Estimated by a model fitted to DFT

{"formula": "TiPtSn(110) covered by HfB₂(101̄1)", "xc": "surrogate r2SCAN+rVV10", "remark": "this method failed a lab check: work of separation", "work of separation [J/m²]": 3.2}
{"formula": "Pm-3m LiTl(100) on Pm-3m Ba3SnO(100)", "xc": "surrogate r2SCAN+rVV10", "work of separation [J/m²]": 1.2}
{"formula": "Ta(110)/rock salt-structured TiC(110)", "xc": "surrogate r2SCAN+rVV10", "remark": "this method has passed no lab check, and failed one on pairs that react", "work of separation [J/m²]": 5.3}
{"formula": "Nb₂C(201) covered by HoTl(110)", "xc": "surrogate r2SCAN+rVV10", "work of separation [J/m²]": 3.1}
{"formula": "Fm-3m Co2MnAl(110) on P42/ncm AuBr(001)", "xc": "surrogate r2SCAN+rVV10", "remark": "this method failed a lab check: work of separation", "work of separation [J/m²]": 0.8}
{"formula": "ZrIr₃(111) covered by Zr(101̄1)", "xc": "surrogate r2SCAN+rVV10", "work of separation [J/m²]": 4.9}
{"formula": "Fm-3m Pt(100) on Im-3m V(110)", "xc": "surrogate r2SCAN+rVV10", "work of separation [J/m²]": 6.4}
{"formula": "Ca₃WO₆(001) covered by SrTiO₃(110)", "xc": "surrogate r2SCAN+rVV10", "work of separation [J/m²]": 1.6}
{"formula": "Pd₁₃Te₃(111) covered by β-Co(111)", "xc": "surrogate r2SCAN+rVV10", "work of separation [J/m²]": 2.9}
{"formula": "PdTe₂(0001) covered by AlB₂(0001)", "xc": "surrogate r2SCAN+rVV10", "work of separation [J/m²]": 1.3}
{"formula": "Cu₃Au(111)/N-ended ε-Fe2N-structured Ta₂N(1̄21̄1)", "xc": "surrogate r2SCAN+rVV10", "remark": "this method has passed no lab check, and failed one on pairs that react", "work of separation [J/m²]": 2.7}
{"formula": "P63/mmc Hf(10-11) on C2/c ZnSiO3(010)", "xc": "surrogate r2SCAN+rVV10", "remark": "this method failed a lab check: work of separation", "work of separation [J/m²]": 2.5}
{"formula": "Pm-3n Mo3Ga(110) on R3m GeTe(11-20)", "xc": "surrogate r2SCAN+rVV10", "remark": "this method failed a lab check: work of separation", "work of separation [J/m²]": 3.1}
{"formula": "Cu₃Au(110) covered by SiTe₂(0001)", "xc": "surrogate r2SCAN+rVV10", "work of separation [J/m²]": 1.4}
{"formula": "Li₂Se(110) covered by TlCl(110)", "xc": "surrogate r2SCAN+rVV10", "work of separation [J/m²]": 0.5}
{"formula": "CeO₂(111) covered by In(110)", "xc": "surrogate r2SCAN+rVV10", "remark": "this method failed a lab check: work of separation", "work of separation [J/m²]": 0.9}
{"formula": "tetragonal MoO₂(001) covered by Os(0001)", "xc": "surrogate r2SCAN+rVV10", "work of separation [J/m²]": 2.4}
{"formula": "SrZn₂As₂(0001) covered by Nb₃Te(111)", "xc": "surrogate r2SCAN+rVV10", "remark": "this method failed a lab check: work of separation", "work of separation [J/m²]": 2.7}
{"formula": "SrIn₂P₂(0001) covered by ThGe(100)", "xc": "surrogate r2SCAN+rVV10", "remark": "this method failed a lab check: work of separation", "work of separation [J/m²]": 1.6}
{"formula": "Sr(001)/scheelite-structured LiYF₄(101)", "xc": "surrogate r2SCAN+rVV10", "remark": "this method failed a lab check: a work of adhesion's change between two substrates", "work of separation [J/m²]": 0.5}
{"formula": "Ti(0001)/Si-ended A15-structured Mo₃Si(110)", "xc": "surrogate r2SCAN+rVV10", "remark": "this method has passed no lab check, and failed one on pairs that react", "work of separation [J/m²]": 4.7}
{"formula": "NdAlO₃(011̄2) covered by Fe₂B(001)", "xc": "surrogate r2SCAN+rVV10", "remark": "this method failed a lab check: work of separation", "work of separation [J/m²]": 2.1}
{"formula": "Ti₃InN(100) covered by Cs(100)", "xc": "surrogate r2SCAN+rVV10", "work of separation [J/m²]": 0.6}
{"formula": "Cd₂GeAs₄(100) covered by BeSe(111)A", "xc": "surrogate r2SCAN+rVV10", "work of separation [J/m²]": 0.8}
{"formula": "Li(110) on Mo-ended MoB2(0001) (rhombohedral MoB2 structure)", "xc": "surrogate r2SCAN+rVV10", "remark": "this method has passed no lab check, and failed one on pairs that react", "work of separation [J/m²]": 2.1}
{"formula": "Zr(0001)/ZrO₂(110) (polar orthorhombic hafnia type)", "xc": "surrogate r2SCAN+rVV10", "remark": "this method failed a lab check: a work of adhesion's change between two substrates", "work of separation [J/m²]": 2.5}
{"formula": "Ge(110) covered by TaB(010)", "xc": "surrogate r2SCAN+rVV10", "remark": "this method failed a lab check: work of separation", "work of separation [J/m²]": 4.1}
{"formula": "Ru(0001) covered by Sc₃InN(111)", "xc": "surrogate r2SCAN+rVV10", "work of separation [J/m²]": 4.3}
{"formula": "CuGaO₂(011̄2) covered by Hf₃Te₂(001)", "xc": "surrogate r2SCAN+rVV10", "remark": "this method failed a lab check: work of separation", "work of separation [J/m²]": 0.4}
{"formula": "CoGa(110) covered by MnGa(001)", "xc": "surrogate r2SCAN+rVV10", "work of separation [J/m²]": 3.7}
{"formula": "P63/mmc Ti3Al(10-10) on P4/nmm ZrSiSe(001)", "xc": "surrogate r2SCAN+rVV10", "work of separation [J/m²]": 1.9}
{"formula": "CoB(001) covered by YGe₃(001)", "xc": "surrogate r2SCAN+rVV10", "work of separation [J/m²]": 3}